Estimates for ideal, clean interfaces

Compound & Functional & Remark & Work of separation [J/m²] \\
\hline
Fm-3m Pt(100) on P63/mmc Ta2GaC(0001) & ML-estimated r2SCAN+rVV10 & - & 6.97 \\
cubic La2Hf2O7 (110)/tetragonal BaSrTi2O6 (100) [perovskite (110)] stack & ML-estimated r2SCAN+rVV10 & - & 0.78 \\
fcc Pt (100)/hexagonal Be (0001) stack & ML-estimated r2SCAN+rVV10 & - & 5.25 \\
P4/nmm ZrSiSe(001) on I41/amd MoB(001) & ML-estimated r2SCAN+rVV10 & - & 0.71 \\
trigonal Te (10-10)/cubic HfO2 (111) stack & ML-estimated r2SCAN+rVV10 & - & 0.32 \\
hexagonal Ti3Se4 (10-10)/cubic Lu2Ti2O7 (110) stack & ML-estimated r2SCAN+rVV10 & this method failed a lab check: work of separation & 1.6 \\
cubic Ba3SnO (110)/hexagonal TaB2 (10-11) stack & ML-estimated r2SCAN+rVV10 & - & 1.13 \\
orthorhombic V2B3 (111)/fcc Ag (110) stack & ML-estimated r2SCAN+rVV10 & - & 2.23 \\
trigonal SnS2 (0001)/orthorhombic SrCaGe (001) stack & ML-estimated r2SCAN+rVV10 & - & 1.09 \\
TiSi2 (111) (Fddd)/tetragonal Na2HgO2 (001) stack & ML-estimated r2SCAN+rVV10 & this method failed a lab check: work of separation & 0.83 \\
Fd-3m LiGa(100) on P4/mmm TaRu(110) & ML-estimated r2SCAN+rVV10 & - & 3.04 \\
tetragonal Nb5Ge3 (110)/brownmillerite-type Ca2Al2O5 (010) stack & ML-estimated r2SCAN+rVV10 & this method failed a lab check: work of separation & 2.29 \\